# Approximate values from a learned model for materials that may not exist

[ML-HSE06 on a learned potential's paths] rhombohedral SnZnV6 (R-3m), migration of the Sn interstitial, path: the easiest: migration barrier = 0.63 eV
[ML-HSE06 on a learned potential's paths] cubic Cd4Se3Te (P-43m), migration of the Cd interstitial, ion charge: 2, path: the easiest: migration barrier = 0.54 eV
[ML-HSE06 on a learned potential's paths] monoclinic ammonium metaarsenite (P21/c), Va_N migration, ion charge: 3, path: the easiest: migration barrier = 1.08 eV
[ML-r²SCAN on a learned potential's paths] CuAg2 (I4/mmm), Cu migration by the vacancy mechanism, path: the easiest: migration barrier = 0.70 eV
[ML-r²SCAN+rVV10 on a learned potential's paths] tetragonal SnTlB2 (P4/mmm), Va_B migration, ion charge: -2, path: the easiest: migration barrier = 1.22 eV
[ML-r²SCAN on a learned potential's paths] hexagonal IrMgSb (P-62m), Va_Mg migration, path: the easiest: migration barrier = 1.71 eV
[ML-r²SCAN on a learned potential's paths] rhombohedral Si2B7P7 (R3m), Va_B migration, ion charge: 2, path: the easiest: migration barrier = 3.14 eV
[ML-HSE06 on a learned potential's paths] monoclinic PtSr2TeO6 (C2/m), Va_Pt migration, ion charge: 2, path: the easiest: migration barrier = 2.46 eV
[ML-r²SCAN on a learned potential's paths] orthorhombic Ti22Al10Si15Pt33 (Pmmm), Va_Pt migration, path: the easiest: migration barrier = 1.76 eV
[ML-r²SCAN on a learned potential's paths] tetragonal Pd2CaSi2 (I4/mmm), migration of the Pd interstitial, path: the easiest: migration barrier = 0.55 eV
[ML-r²SCAN on a learned potential's paths] MnO (P63mc), O migration by the vacancy mechanism, charge: -2, path: the easiest: migration barrier = 1.15 eV
[ML-HSE06 on a learned potential's paths] monoclinic EuSbO4 (P21/c), Va_Eu migration, ion charge: 2, path: the easiest: migration barrier = 2.53 eV
[ML-r²SCAN on a learned potential's paths] tetragonal BiY2O2 (I4/mmm), Va_O migration, path: the easiest: migration barrier = 0.95 eV
[ML-HSE06 on a learned potential's paths] BaCa3Zr4O12 (I4mm), O migration by the vacancy mechanism, charge: -2, path: the easiest: migration barrier = 0.59 eV
[ML-r²SCAN on a learned potential's paths] orthorhombic TiZr2N (Immm), Va_N migration, path: the easiest: migration barrier = 2.49 eV
[ML-r²SCAN on a learned potential's paths] orthorhombic PdInY (Pnma), Va_Pd migration, path: the easiest: migration barrier = 1.24 eV
[ML-r²SCAN on a learned potential's paths] tetragonal Ti7IrCd8O24 (I4mm), Va_Cd migration, ion charge: 2, path: the easiest: migration barrier = 1.54 eV
[ML-r²SCAN+rVV10 on a learned potential's paths] tetragonal CuCdSe2 (P-4m2), migration of the Se interstitial, path: the easiest: migration barrier = 0.32 eV
[ML-r²SCAN on a learned potential's paths] Ca2MgWO6 (P21/c), O migration by the vacancy mechanism, charge: -2, path: the easiest: migration barrier = 1.34 eV
[ML-r²SCAN on a learned potential's paths] tetragonal Hg2Hf7H (I4/mmm), Va_H migration, path: the easiest: migration barrier = 1.79 eV
[ML-HSE06 on a learned potential's paths] monoclinic SrLiB3S6 (Cc), migration of the Sr interstitial, ion charge: 1, path: the easiest: migration barrier = 0.86 eV
[ML-r²SCAN+rVV10 on a learned potential's paths] tetragonal SnRa4S5 (I4), Va_Ra migration, ion charge: 2, path: the easiest: migration barrier = 1.14 eV
[ML-r²SCAN on a learned potential's paths] orthorhombic GaY (Cmcm), migration of the Ga interstitial, path: the easiest: migration barrier = 0.73 eV
[ML-r²SCAN+rVV10 on a learned potential's paths] BaYb3Se4 (P63/mmc), Ba migration by the interstitial mechanism, path: the easiest: migration barrier = 1.09 eV
[ML-r²SCAN on a learned potential's paths] cubic silver orthothioarsenite (P213), migration of the S interstitial, path: the easiest: migration barrier = 0.50 eV
[ML-HSE06 on a learned potential's paths] triclinic NbThLa5O12 (P1), Va_Th migration, ion charge: 2, path: the easiest: migration barrier = 2.57 eV
[ML-r²SCAN on a learned potential's paths] tetragonal Ta2AlGaO8 (I-4), migration of the Al interstitial, ion charge: 2, path: the easiest: migration barrier = 1.75 eV
[ML-HSE06 on a learned potential's paths] orthorhombic MgCu2GeSe4 (Pmn21), migration of the Cu interstitial, ion charge: 1, path: the easiest: migration barrier = 0.25 eV
[ML-HSE06 on a learned potential's paths] CsMnAs (P4/nmm), Mn migration by the interstitial mechanism, path: the easiest: migration barrier = 0.78 eV
[ML-HSE06 on a learned potential's paths] monoclinic magnesium metavanadate (C2/m), Va_Mg migration, ion charge: 2, path: the easiest: migration barrier = 0.97 eV
[ML-r²SCAN on a learned potential's paths] triclinic SnZrSc2O6 (P1), Va_Zr migration, ion charge: 2, path: the easiest: migration barrier = 2.64 eV
[ML-r²SCAN on a learned potential's paths] monoclinic Al2Ca2SrN4 (C2), Va_Al migration, ion charge: 2, path: the easiest: migration barrier = 2.18 eV